Estimates, from a fitted model

ML-estimated bulk modulus [gigapascals]
HPt: 215
Mg₂SrNaF₇: 71
Dy(CuS)₃: 78
KBe₂O₁₀N₃ [C2/c]: 22.1
PPd2: 151
Mg₀.₇₉Fe₀.₂₁O: 161
K₃V₅S₁₄: 22.9
Gd₂Mn₁₇: 97
ZnC [I4/mmm]: 121
Ta₅S₂: 190
Be₃Ge₆Sb₂O₁₈: 86
Ca₀.₉₇Ti₀.₅₀₄₄Ge₀.₀₁₅₆Si₁.₅O₅: 127
NaBi(GeO₃)₂: 65
Ba3Ti3MnSi10O30: 121
ErNbO₄: 180
Cu₄Rh: 163
Hf₂SbC [P6₃/mmc]: 165
Pt₂Zr [P6/mmm]: 198
Ba₂ReMoSe₆: 46.6
MnAsPt: 111
Au0.96Ag0.04: 172
Ir₄Co: 319
Ir3Se5: 132
Ba₂VIO₆: 52